Approximate values from a learned model for known or invented materials

non-crystalline Si46H34C12N8 (density 2.258 g/cm³) / ML-r2SCAN+rVV10 (remark: a learned potential made the glass) / formation energy: -0.03 eV/atom
non-crystalline Al0.49Zr0.35Si0.16O1.5N0.17 / ML-r2SCAN+rVV10 (remark: a learned potential made the glass) / formation energy: -3.11 eV/atom
non-crystalline (Al2O3)0.418(SiO2)0.312(HfO2)0.142(SrO)0.128 / ML-r2SCAN+rVV10 (remark: a learned potential made the glass) / formation energy: -3.23 eV/atom
non-crystalline In7As13P7Se73 (at.%) / ML-r2SCAN+rVV10 (remark: a learned potential made the glass) / formation energy: -0.08 eV/atom
non-crystalline Y2O3–Sc2O3 (56 mol% Y2O3, 44 mol% Sc2O3) / ML-r2SCAN+rVV10 (remark: a learned potential made the glass) / formation energy: -3.77 eV/atom
amorphous Si61H13N18C8 at 2.339 g/cm³ / ML-r2SCAN+rVV10 (remark: a learned potential made the glass) / formation energy: -0.15 eV/atom
non-crystalline Bi2O3–SiO2–ZrO2 (62.6 mol% Bi2O3, 30.9 mol% SiO2, 6.5 mol% ZrO2) / ML-r2SCAN+rVV10 (remark: a learned potential made the glass) / formation energy: -1.79 eV/atom
non-crystalline (P2O5)0.5(MgO)0.361(B2O3)0.139 / ML-r2SCAN+rVV10 (remark: a learned potential made the glass) / formation energy: -2.53 eV/atom
non-crystalline Al0.72Si0.28O0.35N0.86 / ML-r2SCAN+rVV10 (remark: a learned potential made the glass) / formation energy: -1.79 eV/atom
non-crystalline (Ta2O5)0.519(Nb2O5)0.368(HfO2)0.113 / ML-r2SCAN+rVV10 (remark: a learned potential made the glass) / formation energy: -2.98 eV/atom
non-crystalline (HfO2)0.658(Al2O3)0.268(Nb2O5)0.074 / ML-r2SCAN+rVV10 (remark: a learned potential made the glass) / formation energy: -3.44 eV/atom
non-crystalline Zr0.46Si0.36Y0.18O1.14N0.51 / ML-r2SCAN+rVV10 (remark: a learned potential made the glass) / formation energy: -2.82 eV/atom
amorphous Ti54Cr30Ta16 oxide / ML-r2SCAN+rVV10 (remark: a learned potential made the glass) / formation energy: -2.91 eV/atom
non-crystalline (SnO2)0.47(WO3)0.35(ZnO)0.18 / ML-r2SCAN+rVV10 (remark: a learned potential made the glass) / formation energy: -1.92 eV/atom
amorphous Si40Ti32Ge28 oxide / ML-r2SCAN+rVV10 (remark: a learned potential made the glass) / formation energy: -2.70 eV/atom
non-crystalline Si35H26N20B19 (density 2.616 g/cm³) / ML-r2SCAN+rVV10 (remark: a learned potential made the glass) / formation energy: -0.17 eV/atom